All values below are estimates from a machine-learned model of what the named method would give, not calculations or measurements. Some random noise has been added.

The surrogate HSE06 value of the association energy (neutral defects, energy released on pairing) for the (Mn_In–V_As) defect complex in CuAu-I ordered InGaAs2 (P-4m2, chemically ordered alloy) is 0.31 eV.
Estimated E_bind (neutral defects, energy cost of separating the pair) for a vacancy–iron defect pair (V_N–Fe_Si) in β-Si3N4 (P63/m) (surrogate HSE06): about 4.46 eV.
Surrogate HSE06 binding energy (neutral defects, positive if bound) for the v_Ge–Zr_Ge center in germanium: 2.7 eV.
For a system consisting of a single manganese interstitial located at the Si(001)/LaGa2 boundary (remark: an idealized interface), the surrogate r²SCAN dopant segregation energy (positive if the dopant prefers the semiconductor interior to every interface site) is about -1.6 eV.
Applied to indium at a site normally held by Si at the SiO1.22N0.52/Si(001) interface (remark: an idealized interface; a learned potential made the glass), surrogate r²SCAN gives the dopant segregation energy (best interface site relative to the semiconductor interior, negative if the interface is preferred) as about -0.2 eV.
